# Predictions of a model fitted to DFT

Crystal  Space group  System  Theory  Remark  Result
tetragonal Ga3Bi  No. 123  -  ML-r2SCAN+rVV10  -  plasma frequency 9.30 eV
Er5Si3 on top of Si(111), with C segregated at the interface  -  -  ML-r²SCAN  -  interface energy 0.52 J/m²
non-crystalline gallium-arsenic-antimony (37 at.% Ga, 37 at.% As and 26 at.% Sb)  -  -  ML-r2SCAN+D3  a learned potential made the glass  estimated gap without tail states 1.38 eV
Pb(111) on top of Li2O(110)  -  -  ML-r2SCAN+rVV10 with HSE06 band edges  -  electron barrier 3.69 eV
cubic Ba3PbSe4  No. 221  Ba antisite on the Se site, defect formation energy minimized over growth conditions  ML-r2SCAN with HSE06 band edges  further charges may be stable  formation energy with Fermi level in mid gap 2.89 eV
chalcopyrite InGaAs2  -  In-site vacancy, defect formation energy minimized over growth conditions  ML-r2SCAN+rVV10 with HSE06 band edges  further charges may be stable  formation energy with Fermi level in mid gap 2.53 eV
tetragonal BaZnAsF  No. 129  Ta on the Zn site  ML-r2SCAN with HSE06 band edges  further charges may be stable  transition level above valence band (0/-1) 1.30 eV
amorphous Zr32Ta10Sb58  -  -  ML-r²SCAN  a learned potential made the glass  static dielectric constant 20.7
Y3TaO7  C2221  O vacancy  ML-HSE  further charges may be stable  transition level above valence band (+1/0) 4.01 eV
Mg on AlGaN2(10-10)  -  -  ML-r²SCAN  -  interface energy 0.11 J/m²
Cl impurity in Pd at T = 400 K  -  -  ML-r²SCAN  -  free energy of segregation to grain boundaries -0.91 eV
trigonal Ho2CaSiRe6Os2  No. 156  -  ML-GGA-PBEsol  -  formation energy -0.24 eV/atom
Cs2Mo2As  C2/m  -  ML-r2SCAN+rVV10  -  formation energy -0.09 eV/atom
LaCu2Ga2  I4/mmm  -  ML-r²SCAN  -  formation energy -0.48 eV/atom
rhombohedral Bi2ScInO6  No. 146  -  ML-r²SCAN  -  formation energy -2.03 eV/atom
amorphous B43In29Si28 oxide  -  -  ML-r2SCAN+rVV10  a learned potential made the glass  density 3.59 g/cm³
monoclinic Li5Pt2H9  No. 14  -  ML-r²SCAN  -  bulk modulus 37.1 GPa
orthorhombic Sr2YUZnMo2O10  No. 21  temp. 300 K  ML-r2SCAN+U  -  isotopically pure lattice thermal conductivity 3.6 W/(m K)
tetragonal Hf2TiW6  No. 139  -  ML-GGA-PBEsol  -  shear modulus 79 GPa
B35 CoSn(0001) contact to high-temperature BaSiO3(001)  -  -  ML-r2SCAN+rVV10 with HSE06 band edges  this method failed a lab check  electron barrier 2.33 eV
rhombohedral NdSc(BO3)2  No. 148  -  ML-r²SCAN  -  shear modulus 57 GPa
tetragonal CdLa2S4 (100) surface  No. 82  -  ML-r2SCAN+rVV10  -  surface energy 0.84 J/m2
hexagonal RbCe2Se3  No. 194  neutral Se-site vacancy, Se-rich growth conditions  ML-r2SCAN+rVV10  -  formation energy 4.88 eV
trigonal BaGeTeO6  No. 149  C on the O site  ML-DD-RSH-CAM  further charges may be stable  transition level above valence band (0/-1) 5.52 eV